Surrogate-model predictions

## P31c Si3N4(10-10) on P-4m2 AlInP2(112) [zincblende (110)]
surrogate r²SCAN+rVV10 results
work of separation (WoS): 1.96 J/m^2

## ScS (100)/KLaO2 (0001) interface
surrogate r²SCAN+rVV10 results
remark: this method failed a lab check: work of separation
work of separation (WoS): 0.23 J/m^2

## Ta2N (11-2-1)/YAg (110) interface
surrogate r²SCAN+rVV10 results
work of separation (WoS): 2.72 J/m^2

## ThN (111)/TaSb2 (10-1) interface
surrogate r²SCAN+rVV10 results
work of separation (WoS): 2.25 J/m^2

## Ta (110)/PtIn2 (110) interface
surrogate r²SCAN+rVV10 results
work of separation (WoS): 3.48 J/m^2

## Bi2Sn2O7 (110)/CuGaS2 (110) interface
surrogate r²SCAN+rVV10 results
work of separation (WoS): 0.71 J/m^2

## cubic La (111)/HoHg (111) interface
surrogate r²SCAN+rVV10 results
work of separation (WoS): 2.09 J/m^2

## Nb3Te4 (10-10)/RuAl (111) interface
surrogate r²SCAN+rVV10 results
work of separation (WoS): 3.4 J/m^2

## P21/c Ba3As14(010) on Fm-3m CaO(100)
surrogate r²SCAN+rVV10 results
work of separation (WoS): 0.29 J/m^2

## Bi (0001)/TmIn3 (100) interface
surrogate r²SCAN+rVV10 results
work of separation (WoS): 0.94 J/m^2

## Li (110)/Pd (111) interface
surrogate r²SCAN+rVV10 results
work of separation (WoS): 3.15 J/m^2

## Pnma Pd3B(001) on R3c BiAlO3(11-20)
surrogate r²SCAN+rVV10 results
remark: this method failed a lab check: work of separation
work of separation (WoS): 2.1 J/m^2

## I4/m Zr5Te4(110) on Pm-3m HfIr3(100)
surrogate r²SCAN+rVV10 results
work of separation (WoS): 2.84 J/m^2

## hexagonal BN (0001)/Bi4Te3 (01-15) interface
surrogate r²SCAN+rVV10 results
work of separation (WoS): 0.27 J/m^2

## MgGeP2 (100)/CaSnF6 (01-12) interface
surrogate r²SCAN+rVV10 results
work of separation (WoS): 0.75 J/m^2

## Pm-3m HoRh(110) on I-42m Cu2CdSnS4(001)
surrogate r²SCAN+rVV10 results
remark: this method failed a lab check: work of separation
work of separation (WoS): 2.12 J/m^2